the rhombohedral Mg(GaF4)F (0001) surface (space group R-3m, rhombohedral) (from the bulk band edges) was studied in ML-hybrid DFT (HSE06), where its ionisation energy equals 12.06 eV.
Within ML-DFT (r2SCAN), tetragonal MgHfTi (space group P4/nmm, tetragonal) is found to have an unscreened plasma frequency of 3.03 eV.